Properties predicted by machine learning for known or invented materials (not simulated directly)

cerium iron boride (Ce5Fe2B6) [R-3m]; ML-r²SCAN, quasi-harmonic to first order; αV/3 at 300 K (r2SCAN): 9 ppm/°C
Mg6SeS5 [C2/m], substitutional N impurity at the S site (N_S), at the defect's most favorable μ limit; ML-r²SCAN with HSE06 band edges (remark: further charges may be stable); midgap formation energy: 1.0 eV
niobium rhodium germanide (NbRhGe) [F-43m]; ML-HSE06; predicted electronic band gap: 1.1 eV
YMn3(BO3)4 [R3]; ML-r²SCAN+U (remark: without LO-TO splitting); highest Γ-point phonon frequency: 1332 cm^-1
NbPd3 on InGaP2(001); ML-r2SCAN; interfacial energy: 0.3 J m⁻²
Co3Os on top of amorphous HfO2; ML-r2SCAN (remark: a learned potential made the glass); work of adhesion Wad for rigid separation: 2.2 J m⁻²
Pu2Mg2Ag2MoO11 [P212121], (111) surface, from the bulk band edges; ML-r2SCAN; ionisation energy: 5.9 eV
Ra4CrMoO8 [C2/m]; ML-r²SCAN+U (remark: without LO-TO splitting); highest Γ-point phonon frequency: 694 cm^-1
Sr3Sn3AgAl2 [P-62m]; ML-r2SCAN; predicted electronic band gap: 0.0 eV
SbCa2Ir [Cmcm], (023)-oriented surface; ML-r2SCAN; r2SCAN-calculated adsorption energy E_ads for CO: -2.2 eV
NbP(101) on Li3TaO4(001); ML-r²SCAN+rVV10 with HSE06 band edges (remark: this method failed a lab check); electron Schottky barrier: 2.1 eV
melt-quenched amorphous In-Zn-W-O (cation ratio In:Zn:W = 58:27:15); ML-r²SCAN+rVV10 (remark: a learned potential made the glass); mass density (ρ): 6.7 g/cm³
I4/mmm ZrH2(101) on R-3 ZnSnF6(01-12); ML-r²SCAN+rVV10 with HSE06 band edges (remark: this method failed a lab check); electron Schottky barrier: 0.4 eV
crystalline Zr3Nb on top of amorphous Al2O3, interfacial oxygen 7 nm⁻²; ML-r2SCAN (remark: a learned potential made the glass; this method failed a lab check); effective gate work function φm,eff: 3.5 eV
C4H10Sb [I41/a]; ML-r²SCAN+rVV10; predicted electronic band gap: 3.0 eV
lanthanum platinum sulfide (La7Pt2S2) [Imm2]; ML-r2SCAN; B0: 55 GPa